Rough figures, taken from calculations and perturbed at random

{"compound": "cubic scandium sesquioxide", "system": "N(O)-H(i) complex", "method": "approximate HSE", "(0/2-) thermodynamic transition level above the valence band edge [eV]": 4.98}
{"compound": "monoclinic ZrO2", "space_group": "P21/c", "system": "N on O's site next to Sr on Zr's site", "method": "approximate HSE", "remark": "N_O–Sr_Zr(+5) may not be converged", "(5+/3+) thermodynamic transition level below the conduction band edge [eV]": 5.22}
{"compound": "hafnium zirconate", "space_group": "Pc, no. 7", "system": "Si(Hf)-Va(Zr) complex, chemically ordered alloy", "method": "approximate HSE", "remark": "the host may rearrange around Si_Hf–v_Zr(-1); Si_Hf–v_Zr(-4) may not be converged; Si_Hf–v_Zr can rearrange into a lower defect", "(-/4-) thermodynamic transition level above the valence band edge [eV]": 1.67}
{"compound": "wurtzite AlN", "space_group": "P63mc", "system": "C on N's site next to a vacancy of N", "method": "approximate HSE", "(3+/2+) thermodynamic transition level above the valence band edge [eV]": 0.06}
{"compound": "hafnon (hafnium(IV) silicate)", "system": "F(O)-Ti(Hf) complex", "method": "approximate HSE", "Eb for EF = Ev + Eg/2 (energy cost of separating the pair) [eV]": 0.97}
{"compound": "gallium(III) antimonide", "system": "vacancy-mediated Si diffusion on the Ga sublattice, -2 charge state", "method": "approximate r²SCAN", "barrier to long-range migration in three dimensions [eV]": 1.67}
{"compound": "cadmium(II) telluride", "system": "P(Te)-Va(Cd) complex", "method": "approximate HSE", "remark": "P_Te–v_Cd(+3) can rearrange into a lower defect; P_Te–v_Cd can rearrange into a lower defect; the host may rearrange around P_Te(+1)", "Eb for P(Te)^{•} + Va(Cd)^{×} + 2 h⁺ ⇌ (P(Te)–Va(Cd))^{•••} (energy cost of separating the pair) [eV]": 2.24}
{"compound": "gallium monoarsenide", "system": "In(Ga)-In(Ga) complex", "method": "approximate HSE", "Eb for neutral defects (energy cost of separating the pair) [eV]": 0.46}